Q: What does ML-r2SCAN meta-GGA give for Ba3 O4 Rb1 Ti5 in R3m, #160?
A: The predicted band gap Eg is 0.0 eV.

Q: What does ML-r2SCAN meta-GGA give for Eu2 Ga4 Ge2 Hf1 Pt5 in P4/nmm, #129?
A: The predicted band gap Eg is 0.0 eV.

Task: estimate the ML-r2SCAN meta-GGA result for Ca2IrAl3 in P63/mmc.
Answer: predicted band gap Eg 0.0 eV

Task: estimate the ML-r2SCAN+rVV10 result for H12 N2 Ni1 O4 P6 in P-1, #2.
Answer: predicted band gap Eg 2.4 eV